Estimated by a model fitted to DFT

I migration by the vacancy mechanism in Al2O3 [C2/m] (θ-phase, on O's site, paired with a vacancy of O, charge +1) was studied in estimated hybrid DFT (HSE06), where its migration barrier equals 4.36 eV.
Within ML-estimated DFT (r2SCAN), As diffusing interstitially in bixbyite Sc₂O₃ (singly negative) is found to have a migration barrier of 1.21 eV.
Pt diffusing interstitially in tetragonal ZrO₂ (doubly positive) was studied in surrogate hybrid DFT (HSE06), where its migration barrier equals 2.31 eV.
Within estimated hybrid DFT (HSE06), Au diffusing interstitially in fluorite-type CaF₂ (singly negative) is found to have a migration barrier of 1.04 eV.
Within estimated DFT (r2SCAN), Mo migration by the interstitial mechanism in Ga2O3 [C2/m] (β-phase, charge +3) is found to have a migration barrier of 1.41 eV.
Within ML-hybrid DFT (HSE06), Cr migration by the interstitial mechanism in ZnTe [F-43m] (zinc-blende, charge +1) is found to have a migration barrier of 0.53 eV.
Within surrogate DFT (r2SCAN), Te diffusing interstitially in rutile GeO₂ (doubly negative) is found to have a migration barrier of 1.15 eV.
Within ML-predicted hybrid DFT (HSE06), Fe diffusing interstitially in rhombohedral LaAlO₃ (singly positive) is found to have a migration barrier of 1.84 eV.
P diffusing interstitially in bixbyite In₂O₃ (singly positive) was studied in ML-predicted DFT (r2SCAN), where its migration barrier equals 1.54 eV.
Vacancy-mediated Y diffusion on the Hf sublattice in polar orthorhombic HfO₂ (net charge -5) was studied in surrogate DFT (r2SCAN), where its migration barrier equals 2.86 eV.
Within surrogate DFT (r2SCAN), Nb migration by the interstitial mechanism in ZnSe [F-43m] (zinc-blende, charge +1) is found to have a migration barrier of 1.11 eV.
Vacancy-mediated Bi diffusion on the Si sublattice in 4H-SiC (triply positive) was studied in estimated hybrid DFT (HSE06), where its migration barrier equals 6.8 eV.
Within estimated hybrid DFT (HSE06), Si diffusing interstitially in tetragonal SrTiO₃ (doubly positive) is found to have a migration barrier of 1.27 eV.
Vacancy-mediated N diffusion on the O sublattice in wurtzite ZnO (singly negative) was studied in ML-DFT (r2SCAN), where its migration barrier equals 2.69 eV.
Within ML-predicted DFT (r2SCAN), vacancy-mediated C diffusion on the Ti sublattice in rock-salt TiN is found to have a migration barrier of 3.43 eV.
C migration by the interstitial mechanism in ZrSiO4 [I41/amd] (zircon-type, charge -2) was studied in ML-predicted DFT (r2SCAN), where its migration barrier equals 1.29 eV.